| crystal | space group | functional | hole effective mass [m_0] |
|---|---|---|---|
| monoclinic NaLiFe2F6 | C2/c, #15 | ML-r2SCAN meta-GGA | 38 |